KTa$_3$O$_8$ [P2$_1$/m] / ML-r2SCAN / high-frequency dielectric constant ε$_∞$ (r2SCAN): 3.92
cubic TiC(100)/pyrochlore Gd$_2$Sn$_2$O$_7$(110) / ML-r²SCAN+rVV10 with HSE06 band edges (remark: this method failed a lab check; 4f levels left out) / n-type Schottky barrier height: 1.49 eV
(101)-oriented Ti$_2$IrZn surface [P4/mmm] / ML-r2SCAN / γ$_{surf}$: 1.98 J m⁻²
Ni$_{16}$CuGa$_7$Al$_8$ [Cmm2] / ML-r2SCAN / G: 67 GPa
(110)-oriented Y$_3$Zn$_9$Co$_4$Ir$_3$Pd$_4$ surface [Immm] / ML-PBEsol / γ$_{surf}$: 1.70 J m⁻²
K2W·5H2O [Cmcm], (151) surface / ML-r2SCAN / ionization potential (IP): 2.96 eV
Ag20Sn5Ge3B2 [P42/mnm] / ML-r2SCAN / G: 25.1 GPa
GaTiV$_3$Se$_8$ [R3m] / ML-HSE06 / estimated VBM–CBM gap: 0.89 eV
Ca6SnO8 [Fm-3m], Ca vacancy / an ML model of the study of a defect (r²SCAN, against HSE06's band edges, with one trapped carrier's self-interaction removed) (remark: further charges may be stable) / defect formation energy at mid-gap under the most favorable growth conditions: 1.70 eV
amorphous LaO$_{0.91}$N$_{0.39}$/4H-SiC interface / ML-r²SCAN with hybrid band edges (remark: a learned potential made the glass; this method failed a lab check) / conduction band offset (insulator relative to the semiconductor): -0.50 eV
Ca$_3$HfZr$_2$As$_6$ [C2/m] / ML-r2SCAN / estimated VBM–CBM gap: 0.00 eV
amorphous Al45P31Si24 oxide / ML-r²SCAN+rVV10 (remark: a learned potential made the glass) / formation energy relative to the pure elements: -2.88 eV/atom